A fitted model's guesses for real and hypothetical materials (not calculations).

[ML-r²SCAN] BP(001) covered by Na: interfacial energy = 0.21 J/m2
[ML-r²SCAN] Ga2AsSb(110) covered by WGe2: interfacial energy = 1.11 J/m2